Estimated by a model fitted to DFT

ordered crystalline ZnGaInO$_{4}$, aluminum diffusing interstitially, 1+ charge state by ML-r2SCAN => migration barrier 1.16 eV
monoclinic ZrO2 (P21/c), Hf on Zr's site next to interstitial Cu by ML-HSE06 => binding energy for (Hf$_{\mathrm{Zr}}$-Cu$_{\mathrm{i}}$)$^{-1}$ formed from Hf$_{\mathrm{Zr}}^{0}$ + Cu$_{\mathrm{i}}^{-1}$ (> 0 is attractive) 0.11 eV
4H-SiC (#186), substitutional tin on the silicon site complexed with a vacant silicon site by surrogate HSE06 => binding energy for neutral pair from neutral constituents (> 0 is attractive) 0.15 eV
Ge (Fd-3m), Cr migration by the interstitial mechanism, diamond-cubic, charge +3 by estimated r2SCAN => migration barrier 0.92 eV
diamond cubic Si (#227), substitutional phosphorus atom complexed with iron in an interstitial position by estimated HSE06 => binding energy for E$_{F}$ at the CBM (> 0 is attractive) 0.01 eV
ordered Hf$_{0.5}$Zr$_{0.5}$O$_{2}$ (#7), substitutional tantalum on the hafnium site complexed with lithium in an interstitial position, modeled as an ordered alloy by ML-predicted HSE06 (remark: shallow levels aren't counted) => trap level E$_{t}$ − E$_{v}$ (+1/+2) 4.45 eV
wurtzite GaN (#186), substitutional germanium on the gallium site complexed with substitutional tungsten on the gallium site by ML-predicted HSE06 => binding energy for (Ge$_{\mathrm{Ga}}$-W$_{\mathrm{Ga}}$)$^{+4}$ formed from Ge$_{\mathrm{Ga}}^{+1}$ + W$_{\mathrm{Ga}}^{+3}$ (> 0 is attractive) -1.45 eV
zinc-blende GaAs, substitutional tin on the gallium site complexed with substitutional yttrium on the gallium site by ML-predicted HSE06 => binding energy for (Sn$_{\mathrm{Ga}}$-Y$_{\mathrm{Ga}}$)$^{+1}$ formed from Sn$_{\mathrm{Ga}}^{+1}$ + Y$_{\mathrm{Ga}}^{0}$ (> 0 is attractive) -0.01 eV
rhombohedral AlLaO$_{3}$, substitutional fluorine on the oxygen site complexed with vanadium in an interstitial position by ML-HSE06 => binding energy for (F$_{\mathrm{O}}$-vanadium$_{\mathrm{i}}$)$^{+5}$ formed from F$_{\mathrm{O}}^{+1}$ + vanadium$_{\mathrm{i}}^{+4}$ (> 0 is attractive) -0.56 eV
fcc Rh, fluorine diffusing interstitially by ML-predicted r2SCAN => migration barrier 0.85 eV
monoclinic HfO2 (P21/c), Sc on Hf's site next to Te on O's site by ML-HSE06 => binding energy for E$_{F}$ at the CBM (> 0 is attractive) 0.23 eV
alpha-Al$_{2}$O$_{3}$, substitutional molybdenum on the aluminum site complexed with substitutional tantalum on the aluminum site by ML-HSE06 (remark: shallow levels aren't counted) => trap level E$_{t}$ − E$_{v}$ (0/+1) 5.4 eV
cubic Y$_{2}$O$_{3}$, substitutional tin on the yttrium site complexed with a vacant oxygen site by ML-estimated HSE06 (remark: shallow levels aren't counted) => trap level E$_{t}$ − E$_{v}$ (-2/-1) 4.94 eV
HfSiO4 (I41/amd), Na on Si's site next to W on Hf's site by surrogate HSE06 => binding energy for (Na$_{\mathrm{Si}}$-W$_{\mathrm{Hf}}$)$^{0}$ formed from Na$_{\mathrm{Si}}^{-2}$ + W$_{\mathrm{Hf}}^{+2}$ (> 0 is attractive) 2.3 eV
monoclinic Ga$_{2}$O$_{3}$, substitutional carbon on the oxygen site complexed with substitutional niobium on the gallium site by ML-HSE06 (remark: shallow levels aren't counted) => trap level E$_{t}$ − E$_{v}$ (+1/+2) 2.57 eV
wurtzite AlN (P63mc), Be on Al's site next to Br on N's site by ML-predicted HSE06 => binding energy for (Be$_{\mathrm{Al}}$-Br$_{\mathrm{N}}$)$^{+1}$ formed from Be$_{\mathrm{Al}}^{-1}$ + Br$_{\mathrm{N}}^{+2}$ (> 0 is attractive) 2.25 eV